# ML estimates for known or invented materials

When Nb₃LaO₉ (Cmcm) is calculated with ML-DFT-HSE06, the predicted Eg is 3.48 eV.
When NiTaCs₂S₄ (Fddd) is calculated with ML-DFT-HSE06, the predicted Eg is 2.48 eV.
We ran ML-DFT-HSE06 on PuPbAg₂Br₈ (P1̄) and found that its predicted Eg is 0.91 eV.
We ran ML-DFT-HSE06 on TiBaNa₂Si₂O₇Br₂ (P1̄) and found that its predicted Eg is 4.28 eV.
We ran ML-DFT-HSE06 on CoCuF₃ (P2₁/c) and found that its predicted Eg is 2.21 eV.
When AlAsTe (Pnma) is calculated with ML-DFT-HSE06, the predicted Eg is 1.25 eV.
We ran ML-DFT-HSE06 on Ga₂Cd₃MgNa₂Te₈ (P4̄) and found that its predicted Eg is 2.10 eV.
When InGaRb₂O₄ (Fddd) is calculated with ML-DFT-HSE06, the predicted Eg is 3.79 eV.
We ran ML-DD-r2SCANH with spin-orbit coupling on CaSeO₃ (P2₁/c) and found that its predicted Eg is 7.33 eV.
When Cs2NaVCl4 (P4/mmm) is calculated with ML-HSEsol, the predicted Eg is 2.47 eV.
When Cs2MoBr2At4 (I4/mmm) is calculated with ML-DFT-HSE06, the predicted Eg is 0.96 eV.
When CsTl₃Ge₈Te₉Rh₃ (P3m1) is calculated with ML-DFT-HSE06, the predicted Eg is 0.00 eV.
We ran ML-DFT-HSE06 on In₂Ca₅Sb₆ (Pbam) and found that its predicted Eg is 0.54 eV.
When BiBaS₂At (Pnma) is calculated with ML-HSE06+D3, the predicted Eg is 2.14 eV.
We ran ML-DFT-HSE06 on ZnBe2Te3 (Imm2) and found that its predicted Eg is 2.58 eV.
We ran ML-DFT-HSE06 on Ga₇RuB₈F₃₂ (Fmm2) and found that its predicted Eg is 2.16 eV.